# A fitted model's guesses (not first-principles results)

ML-r2SCAN+rVV10 run on Rb2TeBr4 [#139] finished: electron band mass = 0.65 m₀
ML-HSE06 run on AlGaAg2Te4 [#82], vanadium on the Ga site (remark: further charges may be stable) finished: trap level Et − Ev (-/0) = 1.04 eV
ML-r2SCAN+rVV10 run on Al(111)/PbO(001) interface (remark: this method failed a lab check) finished: separation work = 0.41 J m⁻²
an ML model of the study of adsorption in HSE06+D4 (starting from r2SCAN's structures) run on Nb8Ba5TlKO26 (0 0 1) [#8] finished: adsorption energy E_ads of OH calculated using HSE06 with the D4 dispersion correction = 2.05 eV
ML-r2SCAN+rVV10 run on BeTa3B5 [#38] finished: estimated E_gap = 0.00 eV
ML-r²SCAN run on LiFeSc2P (1 0 0) [#29] finished: E_vac − EF = 3.01 eV
ML-r²SCAN run on Zr9Bi3Mo2N7 [P4/mmm] finished: estimated E_gap = 0.00 eV
ML-HSE06 run on RbSb2 [#12], S_Sb (remark: further charges may be stable) finished: trap level Et − Ev (0/+) = 0.27 eV
ML-r²SCAN run on SnCaS2 (0 1 0) [#31] finished: surface energy σ = 0.33 J m⁻²
ML-r²SCAN run on LiNa3SbH [#15] finished: ε_inf = 5.84
ML-r²SCAN run on LaH2 on BP(001) finished: energy per unit interface area = 0.00 J m⁻²
ML-r2SCAN+rVV10 run on Te24O49 [P1] finished: estimated E_gap = 3.02 eV
ML-r2SCAN with HSE06 band edges run on Zr2Si on GaAs(100) (remark: this method failed a lab check) finished: electron barrier height = 0.54 eV
ML-r2SCAN+U+rVV10 run on La3In12GeRhO20 [#8] finished: K0 = 114 GPa
ML-r2SCAN with hybrid band edges run on GaN/amorphous Tm2O3 interface (remark: a learned potential made the glass; this method failed a lab check; 4f levels left out) finished: conduction band discontinuity (Tm2O3 relative to GaN) = 1.33 eV
ML-r²SCAN run on Pr6Si4Ge2S21 [#2] finished: mh* = 3.7 m₀
ML-RPBE run on Bi2AlRh2 (11-22) [#164] finished: RPBE ΔE_ads(*H) = 0.05 eV
ML-HSE06 + spin-orbit coupling run on InAs0.25P0.75/In0.625Al0.125Ga0.25As on GaAs(001) (remark: this method failed a lab check) finished: valence band offset ΔEv (positive if lower in In0.625Al0.125Ga0.25As) = -0.25 eV
ML-r²SCAN run on NbLuO4 (0 1 1) [#13], from the bulk band edges finished: valence band maximum below the vacuum level = 6.31 eV
ML-r²SCAN run on S2Ni3AuGe4 [#146] finished: ΔHf = -0.18 eV per atom
ML-r2SCAN on a learned potential's paths run on La2O3 [#206], O vacancy (Vac_O) diffusion, ion charge: -2, path: the easiest finished: activation energy for migration = 0.75 eV
ML-r2SCAN and r2SCAN+rVV10 run on GaGeAsS [#4] finished: static k value = 10.8
ML-r²SCAN run on WNdO4 (0 0 1) [#136] (remark: 4f levels left out) finished: valence band maximum below the vacuum level = 4.24 eV
ML-HSE06 + spin-orbit coupling run on AlAs/Hg0.5Zn0.5S0.9375Se0.0625 on GaAs(110) (remark: this method failed a lab check) finished: conduction band offset ΔEc (positive if lower in AlAs) = -1.01 eV
ML-r2SCAN with HSE06 band edges run on In4BeSe7 [#5], Vac_Be, at the allowed chemical potentials that minimize its formation energy (remark: further charges may be stable) finished: ΔHf (EF = E_VBM + Eg/2) = 1.18 eV
ML-r2SCAN+rVV10 run on Mg12SbTe10I [#111] finished: mh* = 1.25 m₀
ML-r²SCAN run on amorphous Fe62Co16B18Al4 (remark: a learned potential made the glass) finished: E_form = 0.01 eV per atom
ML-r2SCAN+U run on USrBa2O6 (3 1 1) [#225] finished: surface energy σ = 0.92 J m⁻²
ML-r2SCAN+rVV10 run on K(110) on AlPO4(10−12) (berlinite structure) (remark: this method failed a lab check) finished: separation work = 0.52 J m⁻²
ML-r²SCAN run on Pd4Ir2Ag17Ti [#166] finished: ΔHf = 0.00 eV per atom
ML-GW (G₀W₀@r2SCAN) run on MnMgTe2 [#122] finished: estimated E_gap = 3.49 eV
ML-HSE06 + spin-orbit coupling run on ZnTe/AlxGa1−xSb (x = 0.25) heterojunction, (001) orientation, at the in-plane lattice constant of InP (remark: this method failed a lab check) finished: valence band offset ΔEv (positive if lower in Al0.25Ga0.75Sb) = -0.72 eV